rhombohedral LiPb(11-20) deposited on cubic ScNiBi(110)
functional: ML-r2SCAN+rVV10 with HSE06 band edges
remark: this method failed a lab check
Schottky barrier Φ_n: 0.26 eV

P4/mmm CuAu(001) on Pnma Sb2S3(100)
functional: ML-r2SCAN+rVV10 with HSE06 band edges
remark: this method failed a lab check
Schottky barrier Φ_n: 0.63 eV

Fm-3m Co(100) on R-3m RbPrSe2(10-14)
functional: ML-r2SCAN+rVV10 with HSE06 band edges
remark: this method failed a lab check; 4f levels left out
Schottky barrier Φ_n: 0.54 eV

cubic SrHg(100) deposited on cubic Y3Al5O12(100)
functional: ML-r2SCAN+rVV10 with HSE06 band edges
remark: this method failed a lab check
Schottky barrier Φ_n: 1.09 eV

trigonal Sb2Te(0001) deposited on monoclinic CaTiSiO5(100)
functional: ML-r2SCAN+rVV10 with HSE06 band edges
remark: this method failed a lab check
Schottky barrier Φ_n: 0.82 eV

hexagonal Mg(0001) deposited on rock-salt LiI(100)
functional: ML-r2SCAN+rVV10 with HSE06 band edges
remark: this method failed a lab check
Schottky barrier Φ_n: 2.42 eV

tetragonal TiAl3(101) deposited on monoclinic HfZrO4(001) [ferroelectric hafnia (100)]
functional: ML-r2SCAN+rVV10 with HSE06 band edges
remark: this method failed a lab check
Schottky barrier Φ_n: 1.22 eV

tetragonal NbAs(001) deposited on monoclinic ZnSiO3(100)
functional: ML-r2SCAN+rVV10 with HSE06 band edges
remark: this method failed a lab check
Schottky barrier Φ_n: 0.90 eV

CsCl-type HoHg(110) deposited on monoclinic HfSe3(001)
functional: ML-r2SCAN+rVV10 with HSE06 band edges
remark: this method failed a lab check; 4f levels left out
Schottky barrier Φ_n: -0.03 eV

B2 YAg(100) deposited on tetragonal InGaP2(001) [zincblende (100)]
functional: ML-r2SCAN+rVV10 with HSE06 band edges
remark: this method failed a lab check
Schottky barrier Φ_n: 0.75 eV

hexagonal NbB2(10-11) deposited on trigonal ZrS2(0001)
functional: ML-r2SCAN+rVV10 with HSE06 band edges
remark: this method failed a lab check
Schottky barrier Φ_n: 0.22 eV

orthorhombic Hf3AlN(021) deposited on rhombohedral GeSb2Te4(0001)
functional: ML-r2SCAN+rVV10 with HSE06 band edges
remark: this method failed a lab check
Schottky barrier Φ_n: 0.02 eV